Surrogate-model predictions

Formula & Symmetry & System & Method & Remark & Result \\
\hline
h-boron nitride & P63/mmc, no. 194 & sulfur replacing nitrogen neighboring tin replacing boron & ML-estimated hybrid DFT (HSE06) & shallow levels aren't counted & transition level ε(-1/-2) measured from the VBM 5.54 eV \\
α-Al2O3 & R-3c & Ca on Al's site next to interstitial O & estimated hybrid DFT (HSE06) & - & pairing energy (positive = bound) for neutral pair from neutral constituents 1.56 eV \\
β-Ga2O3 & C2/m & B on Ga's site next to interstitial Cu & ML-predicted hybrid DFT (HSE06) & - & pairing energy (positive = bound) for B_Ga^{0} + Cu_i^{-1} -> (B_Ga-Cu_i)^{-1} 0.88 eV \\
α-gallium mononitride & - & rhenium replacing gallium neighboring tungsten replacing gallium & surrogate hybrid DFT (HSE06) & shallow levels aren't counted & transition level ε(+5/+4) measured from the VBM 0.35 eV \\
4H-SiC & P63mc & Au on C's site next to vanadium (V, which isn't a vacancy) on Si's site & ML-estimated hybrid DFT (HSE06) & - & pairing energy (positive = bound) for neutral pair from neutral constituents 1.82 eV \\
rutile tin(IV) oxide & - & germanium replacing tin neighboring indium replacing tin & ML-predicted hybrid DFT (HSE06) & shallow levels aren't counted & transition level ε(0/-1) measured down from the CBM 1.98 eV \\
zinc-blende GaAs & F-43m & Zr on Ga's site next to a vacancy of As & estimated hybrid DFT (HSE06) & - & pairing energy (positive = bound) for Zr_Ga^{+1} + V_As^{+1} -> (Zr_Ga-V_As)^{+2} 0.19 eV \\
c-indium sesquioxide & - & tantalum replacing indium neighboring a copper interstitial defect & ML-predicted hybrid DFT (HSE06) & shallow levels aren't counted & transition level ε(+2/+1) measured from the VBM 2.45 eV \\
α-quartz silicon(IV) oxide & - & oxygen-site vacancy neighboring a nitrogen interstitial defect & surrogate hybrid DFT (HSE06) & - & pairing energy (positive = bound) for Fermi level at the valence band maximum -1.21 eV \\
m-hafnium dioxide & - & arsenic replacing oxygen neighboring an iron interstitial defect & ML-predicted hybrid DFT (HSE06) & - & pairing energy (positive = bound) for As_O^{+1} + Fe_i^{+1} -> (As_O-Fe_i)^{+2} 1.22 eV \\
monoclinic ZrO2 & P21/c & S on O's site next to Ti on Zr's site & surrogate hybrid DFT (HSE06) & - & pairing energy (positive = bound) for S_O^{+4} + Ti_Zr^{0} -> (S_O-Ti_Zr)^{+4} 1.25 eV \\
carbon (C) & Fd-3m, no. 227 & tin at a substitutional site neighboring a manganese interstitial defect & ML-hybrid DFT (HSE06) & - & pairing energy (positive = bound) for Sn_C^{0} + Mn_i^{-1} -> (Sn_C-Mn_i)^{-1} 1.03 eV \\
zinc-blende indium monophosphide & - & hafnium replacing indium neighboring an indium antisite on the phosphorus site & estimated hybrid DFT (HSE06) & - & pairing energy (positive = bound) for Fermi level at the conduction band minimum 0.88 eV \\
calcium difluoride (CaF2) & Fm-3m, no. 225 & bromine replacing fluorine neighboring a fluorine interstitial & estimated hybrid DFT (HSE06) & shallow levels aren't counted & transition level ε(+1/0) measured from the VBM 2.69 eV \\
elemental silicon-I & - & bismuth at a substitutional site neighboring a copper interstitial defect & ML-hybrid DFT (HSE06) & - & pairing energy (positive = bound) for Bi_Si^{+1} + Cu_i^{+1} -> (Bi_Si-Cu_i)^{+2} -0.39 eV \\
zinc monoxide (ZnO) & P63mc, no. 186 & diffusion of interstitial nickel, wurtzite, q = 0 & ML-predicted hybrid DFT (HSE06) & - & migration barrier 0.73 eV \\
B1 magnesium monoxide & - & carbon replacing oxygen neighboring a fluorine interstitial defect & estimated hybrid DFT (HSE06) & - & pairing energy (positive = bound) for neutral pair from neutral constituents 3.32 eV \\
hafnium zirconate (HfZrO4) & Pc, no. 7 & antimony replacing zirconium neighboring tungsten replacing hafnium, ordered alloy & ML-hybrid DFT (HSE06) & shallow levels aren't counted & transition level ε(+1/-1) measured from the VBM 3.93 eV \\
cubic Sc2O3 & Ia-3 & Ge on Sc's site next to Sb on Sc's site & estimated hybrid DFT (HSE06) & shallow levels aren't counted & transition level ε(-1/-3) measured down from the CBM 0.49 eV \\